1. Tl₂SnSbAs₃S₃ (space group R3m): ML-HSE predicted band-gap energy 0.4 eV
2. TlAlW₂O₈ (space group P3̄m1): ML-HSE predicted band-gap energy 5.9 eV
3. LiSm2Mn3FeBO11 (space group P-1): ML-HSE (remark: 4f levels left out) predicted band-gap energy 1.7 eV
4. MgZn₂CdS₅ (space group I4̄2m): ML-HSE predicted band-gap energy 2.3 eV
5. Zn3Cr4O9 (space group C2/c): ML-HSE predicted band-gap energy 4.1 eV
6. Sc₃NTe₃ (space group P2₁/c): ML-HSE predicted band-gap energy 1.2 eV
7. NaHg₂AlS₄ (space group I4̄): ML-HSE predicted band-gap energy 2.2 eV
8. TiCo₂Pt₈ (space group C2/m): ML-HSE predicted band-gap energy 0.0 eV